Machine-learning estimates, not calculations

Within estimated r²SCAN+rVV10, a film of Ga(010) on PdCoO<sub>2</sub>(01−12) (remark: this method has passed no lab check, and failed one on pairs that react) is found to have a separation work of 2.19 J/m².
the W(111) [Im-3m]/orthorhombic BaSiO<sub>3</sub>(001) interface was studied in estimated r²SCAN+rVV10 (remark: this method failed a lab check: work of separation), where its ideal work of separation (W<sub>sep</sub>) equals 1.17 J/m².
the tetragonal In(001)/monoclinic LuTaO<sub>4</sub>(11-1) interface was studied in estimated r²SCAN+rVV10 (remark: this method failed a lab check: work of separation), where its ideal work of separation (W<sub>sep</sub>) equals 0.38 J/m².
Within estimated r²SCAN+rVV10, the hexagonal HfB<sub>2</sub>(10-11)/rhombohedral ZnTiO<sub>3</sub>(0001) interface (remark: this method failed a lab check: work of separation) is found to have an ideal work of separation (W<sub>sep</sub>) of 1.73 J/m².